Task: estimate the ML-HSE06 + SOC result for an Al₀.₉₃₇₅Ga₀.₀₆₂₅As₀.₁₈₇₅P₀.₈₁₂₅/Ga₀.₄₃₇₅Al₀.₅₆₂₅P heterostructure grown on InP(110) (remark: this method failed a lab check).
Answer: electron barrier from the first layer into the second 0.0 eV

Q: What does ML-HSE06+D3 give for YAlGe₃ in Pnma?
A: The energy of formation is -0.4 eV per atom.

Task: estimate the ML-HSE06 result for the (110) face of CsSmP₄O₁₂ in P2₁/c (from the bulk band edges) (remark: 4f levels left out).
Answer: ionization potential 8.5 eV

Task: estimate the ML-r2SCAN result for Ca₂Au₃Al₅ in Ibam.
Answer: plasma frequency 4.4 eV

Task: estimate the ML-r2SCAN result for KCuGaF₆ in Pnma.
Answer: shear modulus 24 GPa

Q: What does ML-r2SCAN with HSE06 band edges give for Y₅Ge₃/SiGe(001) (remark: this method failed a lab check)?
A: The electron barrier is 0.3 eV.

Task: estimate the ML model of a dielectric-dependent hybrid + SOC result for a SrSnO₃/LaYO₃ heterostructure grown on SrTiO₃(001) (remark: this method failed a lab check).
Answer: hole barrier from the first layer into the second -0.8 eV

Q: What does ML-r2SCAN give for TaNbIr5Sb2 in C2/m?
A: The estimated band gap is 0.0 eV.

Task: estimate the ML-HSE06+D3 result for C₃₀H₁₀O₂B₁₀S₁₂ in P-1.
Answer: estimated band gap 1.2 eV

Task: estimate the ML-r2SCAN result for a neutral Sc vacancy in Sc8ZnC4 in C2/m (Sc-rich).
Answer: defect formation energy 3.1 eV

Task: estimate the ML-r2SCAN with HSE06 band edges result for Ti₃AlC₂/AlN(0001) (remark: this method failed a lab check).
Answer: electron barrier 3.3 eV

Q: What does ML-r2SCAN give for P8H8C4O3 in P-1?
A: The mean lattice thermal conductivity with one isotope of each element at 300 K by the Boltzmann equation in r2SCAN is 1.7 W/(m K).

Task: estimate the ML-HSEsol result for BaMn₃S₄ in P2/c (remark: without LO-TO splitting).
Answer: top optical phonon 340 cm⁻¹

Q: What does ML-r2SCAN give for a neutral oxygen vacancy (VO) in CaInO in Pmma (O-rich limit)?
A: The defect formation energy is 5.4 eV.

Task: estimate the ML-r2SCAN result for the (111) face of TiNb₃C₄ in Pm-3m.
Answer: work function 3.2 eV

Task: estimate the ML-r2SCAN result for Li2RhMg in Pmma.
Answer: shear modulus 26 GPa